| Formula | Functional | Remark | Result |
|---|---|---|---|
| amorphous Si0.7Hf0.3O2 on 1L MoS2 | ML-r²SCAN with hybrid band edges | a learned potential made the glass; this method failed a lab check | conduction band offset (Si0.7Hf0.3O2 relative to MoS2) 2.81 eV |
| amorphous Ti0.6Sc0.4O1.31N0.33 on GaN | ML-r²SCAN with hybrid band edges | a learned potential made the glass; this method failed a lab check | conduction band offset (Ti0.6Sc0.4O1.31N0.33 relative to GaN) 0.49 eV |
| amorphous Si0.9Sr0.1O1.9 on InGaAs2 | ML-r²SCAN with hybrid band edges | a learned potential made the glass; this method failed a lab check | conduction band offset (Si0.9Sr0.1O1.9 relative to InGaAs2) 4.20 eV |
| amorphous Al0.5Zr0.5O1.5N0.17 on monolayer WSe2 | ML-r²SCAN with hybrid band edges | a learned potential made the glass; this method failed a lab check | conduction band offset (Al0.5Zr0.5O1.5N0.17 relative to WSe2) 1.18 eV |